A bromine dopant on an oxygen site (Br_O) in lutetium niobium oxide LuNbO4 in I41/a (at the allowed chemical potentials that minimize its formation energy) was studied in ML-r²SCAN with HSE06 band edges (remark: further charges may be stable), where its defect formation energy at mid-gap equals 1.82 eV.

A nitrogen dopant on a sulfur site (N_S) in silver indium gallium sulfide Ag2InGaS4 in I-4 (at the allowed chemical potentials that minimize its formation energy) was studied in ML-r²SCAN with HSE06 band edges (remark: further charges may be stable), where its defect formation energy at mid-gap equals 3.12 eV.